| compound | space group | system | theory | remark | result |
|---|---|---|---|---|---|
| (Lu,In)Ox-inserted amorphous SiO₂/HfO₂ (inserted cations: 75% Lu, 25% In) | - | - | ML-r²SCAN | a learned potential made the glass; this method failed a lab check; the HfO2 is largely crystalline | ΔVT -0.193 V |
| β-In0.5Ga1.5O3/β-AlGaO3 on β-Ga2O3(−201) | - | - | an ML model of a dielectric-dependent hybrid+SOC | this method failed a lab check | band offset VBM(β-In₀.₅Ga₁.₅O₃) − VBM(β-AlGaO₃) 0.49 eV |
| O₄PdRh(100) slab | No. 14 | - | ML-r²SCAN | - | electron work function 6.81 eV |
| amorphous Zr53Ta26Si12Bi9 oxide | - | - | ML-r2SCAN with HSE06's shift | a learned potential made the glass; this method failed a lab check | estimated Tauc gap energy ET 4.70 eV |
| Fr2Ca3Cl8 | R-3m | - | ML-HSE | - | optical dielectric constant 2.42 |
| cubic LaSn₃(100)/anti-ThCr2Si2-type La₂BiO₂(101) | - | - | ML-r2SCAN+rVV10 | this method failed a lab check | work of separation 1.17 J m-2 |
| Ag | No. 194 | dilute Ga impurity | ML-r²SCAN | - | ΔH_sol (elemental solute reference) -0.06 eV |
| BaNa2HgSe3 | P21/m | - | ML-r2SCAN+rVV10 | - | electron band mass 0.30 m₀ |